# Properties predicted by machine learning for known or invented materials

ML-r²SCAN+rVV10 with HSE06 band edges gives WN (0001) [P-6m2] on ZnP2 (001) [P43212] (remark: this method failed a lab check) a Schottky barrier to the conduction band of 0.81 eV. ML-r²SCAN+rVV10 with HSE06 band edges gives Hf (10-10) [P63/mmc] on BeO (10-10) [P63mc] (remark: this method failed a lab check) a Schottky barrier to the conduction band of 4.47 eV. ML-r²SCAN+rVV10 with HSE06 band edges predicts that NbO (100) [Pm-3m] on Ba4Sb2O (001) [I4/mmm] (remark: this method failed a lab check) has a Schottky barrier to the conduction band of -0.08 eV. ML-r²SCAN+rVV10 with HSE06 band edges predicts that FePt (101) [P4/mmm] on PbS (100) [Fm-3m] (remark: this method failed a lab check) has a Schottky barrier to the conduction band of -0.17 eV. ML-r²SCAN+rVV10 with HSE06 band edges gives TiSi2 (010) [Fddd] on Li2O (111) [Fm-3m] (remark: this method failed a lab check) a Schottky barrier to the conduction band of 3.93 eV. ML-r²SCAN+rVV10 with HSE06 band edges predicts that C2/m CuAl(11-2) on I4/mmm Ba2PbO4(001) (remark: this method failed a lab check) has a Schottky barrier to the conduction band of -0.16 eV. ML-r²SCAN+rVV10 with HSE06 band edges predicts that MoSi2 (001) [I4/mmm] on NiWO4 (120) [P2/c] (remark: this method failed a lab check) has a Schottky barrier to the conduction band of 0.68 eV. ML-r²SCAN+rVV10 with HSE06 band edges gives Pt2Si (100) [I4/mmm] on RhF3 (0001) [R-3c] (remark: this method failed a lab check) a Schottky barrier to the conduction band of 1.45 eV. ML-r²SCAN+rVV10 with HSE06 band edges predicts that LaB6 (111) [Pm-3m] on Rb3AuO (110) [Pm-3m] (remark: this method failed a lab check) has a Schottky barrier to the conduction band of 0.64 eV. ML-r²SCAN+rVV10 with HSE06 band edges gives Cu (111) [Fm-3m] on BiCuS2 (001) [Pnma] (remark: this method failed a lab check) a Schottky barrier to the conduction band of -0.02 eV. ML-r²SCAN+rVV10 with HSE06 band edges gives Al (110) [Fm-3m] on Bi2OS2 (001) [P4/nmm] (remark: this method failed a lab check) a Schottky barrier to the conduction band of -0.47 eV. ML-r²SCAN+rVV10 with HSE06 band edges predicts that Pnma NiGe(101) on P63mc CdS(10-10) (remark: this method failed a lab check) has a Schottky barrier to the conduction band of 0.42 eV. ML-r²SCAN+rVV10 with HSE06 band edges gives Cu (110) [Fm-3m] on Cu2CdSnTe4 (101) [I-42m] (remark: this method failed a lab check) a Schottky barrier to the conduction band of 0.19 eV. ML-r²SCAN+rVV10 with HSE06 band edges predicts that Au (111) [Fm-3m] on AgI (110) [F-43m] (remark: this method failed a lab check) has a Schottky barrier to the conduction band of 1.31 eV. ML-r²SCAN+rVV10 with HSE06 band edges predicts that Fm-3m HoAs(100) on Cmcm BaZnOS(010) (remark: this method failed a lab check; 4f levels left out) has a Schottky barrier to the conduction band of 0.86 eV. ML-r²SCAN+rVV10 with HSE06 band edges gives Pd (110) [Fm-3m] on RbDyO2 (10-14) [R-3m] (remark: this method failed a lab check; 4f levels left out) a Schottky barrier to the conduction band of 2.52 eV. ML-r²SCAN+rVV10 with HSE06 band edges predicts that ZrPtGe (001) [Pnma] on GeSb2Te4 (0001) [R-3m] (remark: this method failed a lab check) has a Schottky barrier to the conduction band of -0.05 eV. ML-r²SCAN+rVV10 with HSE06 band edges gives Cr2AlC (0001) [P63/mmc] on GeO2 (110) [P42/mnm] (remark: this method failed a lab check) a Schottky barrier to the conduction band of 0.34 eV. ML-r²SCAN+rVV10 with HSE06 band edges predicts that Au (111) [Fm-3m] on SrTiO3 (100) [Pm-3m] (remark: this method failed a lab check) has a Schottky barrier to the conduction band of 0.67 eV. ML-r²SCAN+rVV10 with HSE06 band edges predicts that Cu3Au (100) [Pm-3m] on Zn3P2 (001) [P42/nmc] (remark: this method failed a lab check) has a Schottky barrier to the conduction band of 0.82 eV. ML-r²SCAN+rVV10 with HSE06 band edges predicts that YSi2 (101) [I41/amd] on MnTe (11-20) [P63/mmc] (remark: this method failed a lab check) has a Schottky barrier to the conduction band of 0.73 eV. ML-r²SCAN+rVV10 with HSE06 band edges predicts that TiAl3 (001) [I4/mmm] on InN (10-10) [P63mc] (remark: this method failed a lab check) has a Schottky barrier to the conduction band of -0.81 eV. ML-r²SCAN+rVV10 with HSE06 band edges gives Ti2InN (0001) [P63/mmc] on AlSb (110) [F-43m] (remark: this method failed a lab check) a Schottky barrier to the conduction band of 0.77 eV. ML-r²SCAN+rVV10 with HSE06 band edges predicts that LaPd3 (111) [Pm-3m] on MgGeP2 (110) [I-42d] (remark: this method failed a lab check) has a Schottky barrier to the conduction band of 1.00 eV.